Compound & Symmetry & Theory & m$_{e}$* along c [m_e] \\
\hline
Ga$_{4}$Rb$_{6}$Te$_{8}$S$_{7}$ & Fddd, orthorhombic & ML-r²SCAN+rVV10 & 1.19 \\
CdSrFr$_{4}$Po$_{4}$ & I222, orthorhombic & ML-r²SCAN+rVV10 & 0.237 \\
NpSmYbO$_{6}$ & Cmc2$_{1}$, orthorhombic & ML-r²SCAN+U & 15.6 \\
Mo$_{2}$Ti$_{3}$C$_{5}$O$_{15}$ & C2/m, monoclinic & ML-r²SCAN+rVV10 & 5.8 \\
EuBrF & P4/nmm & ML-DFT (r2SCAN) & 0.94 \\
SO & R$\bar{3}$, rhombohedral & ML-r²SCAN+rVV10 & 3.0 \\
MoAg$_{3}$Lu$_{2}$SeO$_{9}$ & C2/m, monoclinic & ML-DFT (r2SCAN) & 3.0 \\
CeBaAgTe$_{3}$ & Cmcm, orthorhombic & ML-r²SCAN+rVV10 & 3.1 \\
PuTcGeHF11 & C2/c & ML-DFT (r2SCAN) & 13.8 \\
InYS$_{3}$ & Ama2, orthorhombic & ML-r²SCAN+rVV10 & 0.88 \\
MgGaDyO4 & P21 & ML-r²SCAN+U & 0.40 \\
RbYMnSe3 & Cmcm & ML-r²SCAN+rVV10 & 2.08 \\
P$_{10}$H$_{10}$Br$_{2}$CdN$_{2}$ & Pnnm, orthorhombic & ML-r²SCAN+rVV10 & 0.99 \\
HfSnS4 & I41/a & ML-DFT (r2SCAN) & 0.87 \\
TaFe$_{3}$Sb$_{2}$O$_{12}$ & Cmmm, orthorhombic & ML-r²SCAN+U+rVV10 & 1.62 \\
Hg$_{6}$Sn$_{6}$Te$_{3}$I$_{10}$ & Cm, monoclinic & ML-r²SCAN+rVV10 & 0.39 \\
NaPF6 & R-3 & ML-DFT (r2SCAN) & 0.64 \\
Li2MnPbCl6 & Pnma & ML-r²SCAN+rVV10 & 3.1 \\
C$_{6}$H$_{4}$O$_{2}$NCl & P$\bar{1}$, triclinic & ML-r²SCAN+rVV10 & 3.9 \\
Ru5H6O4Se3 & P-42m & ML-r²SCAN+rVV10 & 2.29 \\
BiCaO2Cl & P4mm & ML-DFT (r2SCAN) & 0.82 \\
SbF$_{3}$ & Pnma, orthorhombic & ML-r²SCAN+rVV10 & 1.46 \\
ordered Cs$_{0.5}$Rb$_{2}$Na$_{0.5}$Sb & P$\bar{6}$m2, hexagonal & ML-r²SCAN+rVV10 & 0.176 \\
CoMg$_{2}$LiH$_{8}$ & P$\bar{3}$m1, trigonal & ML-DFT (r2SCAN) & 0.79 \\